Surrogate-model predictions

estimated r2SCAN+rVV10 gives P63/mmc SrAgP(0001) on Fm-3m BaF2(111) a work of separation of 0.7 J/m². estimated r2SCAN+rVV10 gives a Co2FeAl(100)/Pt2Si(100) junction a work of separation of 3.7 J/m². estimated r2SCAN+rVV10 gives a VNi3(101)/TiB2(10-11) junction a work of separation of 4.7 J/m². estimated r2SCAN+rVV10 predicts that Fd-3m YNi2(100) on I4/mcm Ta2Si(101) has a work of separation of 3.8 J/m².